Note: every value here is a machine-learned estimate of the named method's result; none was calculated or measured. Some random noise has been added.

At the ML-estimated DFT-r2SCAN level, the interfacial work of separation (both surfaces relaxed, impurity retained by the one that binds it more strongly) for tungsten carbide-structured TaN (10-10) coated with In (101), with 8.9 fluorine atoms per square nanometre at the boundary (remark: not checked against measurements) is 0.5 J/m2.
The neutral complex binding energy obtained with ML-estimated DFT-HSE06 for substitutional bismuth on the S site paired with the lithium-on-W substitution at nearest-neighbour distance in 1L WS2 is 1.7 eV.
For the dopant segregation energy (positive if the dopant prefers the semiconductor interior to every interface site) for Ti3Rh5 on Si (110) with a single chromium interstitial at the interface (remark: an idealized interface), the ML-estimated DFT-r2SCAN value is about -2.2 eV.
Density functional theory with ML-estimated DFT-HSE06 puts the binding energy (positive if they attract) (between neutral defects) for a pair made of Te substituting for As and S at an interstitial site in B3 aluminum arsenide at about 1.04 eV.
For Mn on Sr's site next to interstitial Pt in tetragonal SrTiO3 (I4/mcm), ML-estimated DFT-HSE06 gives the pair binding energy for neutral pair from neutral constituents (> 0 is attractive) as 2.0 eV.
This section concerns a layer of Ta (110) on a substrate of TiN (001) with 5.6e14 atoms/cm² of chlorine sandwiched between them (remark: this method has passed no lab check, and failed one on pairs that react), whose relaxed film-substrate work of separation in ML-estimated r2SCAN+rVV10 is 0.4 J/m2.
Our ML-estimated r2SCAN+rVV10 estimate of the relaxed separation energy per unit area for the TiAl (101)/tetragonal zirconia-structured HfO2 (101) boundary decorated with titanium at a coverage of 1/4 ML (remark: this method failed a lab check: a work of adhesion's change between two substrates) is 1.4 J/m2.
Turning to the Pb (111)/Al-ended Ti2AlC (0001) interface with an amount of oxygen equivalent to 0.86 ML (remark: this method has passed no lab check, and failed one on pairs that react), the ML-estimated r2SCAN+rVV10 work of separation (relaxed, with the impurity staying on whichever surface gives the lower energy) amounts to 0.62 J/m2.
The binding energy (positive if they attract) (between neutral defects) for a nearest-neighbor Mn_La–V_La pair in rhombohedral LaAlO3, according to ML-estimated DFT-HSE06, is about 0.4 eV.
In this work, the interstitial-to-cluster binding energy for the complex formed when interstitial titanium joins the vacancy-centred Be3V cluster in diamond-cubic germanium (Fd-3m) (remark: all defects neutral) at the ML-estimated DFT-HSE06 level is 1.9 eV.
ML-estimated DFT-r2SCAN puts the work of separation after relaxation for a layer of Pt (111) on a substrate of PtCoO2 (01-12) with titanium at 5.8 atoms per nm² sandwiched between them (remark: not checked against measurements) at 2.4 J/m2.
The ML-estimated DFT-r2SCAN functional places the relaxed separation work for the Pt (001)/Li-ended LiAlO2 (101) stack with chlorine impurities at 1.3e15 cm⁻² between the layers (remark: not checked against measurements) at 0.5 J/m2.
According to ML-estimated r2SCAN+rVV10, the relaxed interfacial work of separation for the Ag (111)-on-N-ended Ta2N (-12-11) interface carrying oxygen impurities at 1.1e15 cm⁻² (remark: this method has passed no lab check, and failed one on pairs that react) equals 0.7 J/m2.
Property: complex binding energy for neutral defects (energy released on pairing); system: La on C's site next to interstitial F in C (Fd-3m); ML-estimated DFT-HSE06 value: 1.8 eV.
Going by ML-estimated DFT-HSE06, the binding energy (neutral defects, positive = bound) for the fluorine-bromine pair (F_Si–Br_Si) in zinc-blende SiGe (ordered arrangement of the alloy atoms) should be about 1.7 eV.
The value we adopt for the ML-estimated DFT-r2SCAN segregation energy of one carbon atom in place of a host Si atom at the boundary between SiGe (001) and a film of LaSi (remark: an idealized interface) is about -0.75 eV.
We report the ML-estimated DFT-r2SCAN segregation energy per atom (most stable interface position minus a position inside the semiconductor) for carbon on the Si sublattice located at the Si (111)/Fe3Si boundary (remark: an idealized interface) as about 0.6 eV.
